| crystal | symmetry | system | functional | remark | result |
|---|---|---|---|---|---|
| K2H7P3O9 | P-1 | (01-1) surface, from the bulk band edges | ML-HSE06 hybrid DFT | - | ionization potential (IP) 8.0 eV |
| Hg0.0625Zn0.9375Te/CdSe on InP(001) | - | - | ML-HSE06 with spin–orbit coupling | this method failed a lab check | conduction-band edge of CdSe above that of Hg<sub>0.0625</sub>Zn<sub>0.9375</sub>Te -1.4 eV |
| PdCu3 on AlGaN2(10-10) | - | - | ML-r²SCAN with HSE06 band edges | this method failed a lab check | electron barrier height 2.3 eV |
| PdGa<sub>5</sub>/AlGaSb<sub>2</sub>(110) metal-semiconductor junction | - | - | ML-r2SCAN meta-GGA | - | specific interface energy γ<sub>i</sub> 0.4 J/m2 |